Output of a DFT surrogate for materials that may not exist (not calculations).

glassy zirconium tantalum aluminum oxide (Ta/(Zr+Ta+Al) = 0.35, Al/(Zr+Ta+Al) = 0.18) by ML-r2SCAN+rVV10 (remark: a learned potential made the glass) => Young's modulus 121 GPa
amorphous Si62Y38 oxynitride with 62% N by ML-r2SCAN+rVV10 (remark: a learned potential made the glass) => Young's modulus 145 GPa
glassy Te-Ge-As (28 at.% Ge and 27 at.% As, balance Te) by ML-r2SCAN+rVV10 (remark: a learned potential made the glass) => Young's modulus 24.4 GPa
glassy SrSiON (41.9 at.% Sr, 9.2 at.% Si, 26.4 at.% O and 22.5 at.% N) by ML-r2SCAN+rVV10 (remark: a learned potential made the glass) => Young's modulus 58 GPa
amorphous Hf45Te37Ta18 oxide by ML-r2SCAN+rVV10 (remark: a learned potential made the glass) => Young's modulus 83 GPa
glassy AlZrSiON (26.5 at.% Al, 6.9 at.% Zr, 5 at.% Si, 57.9 at.% O and 3.7 at.% N) by ML-r2SCAN+rVV10 (remark: a learned potential made the glass) => Young's modulus 143 GPa
amorphous La70Ti15Ga15 oxide by ML-r2SCAN+rVV10 (remark: a learned potential made the glass) => Young's modulus 85 GPa
glassy gallium hafnium oxide (Ga₀.₈₇Hf₀.₁₃O₁.₅₆₅) by ML-r2SCAN+rVV10 (remark: a learned potential made the glass) => Young's modulus 121 GPa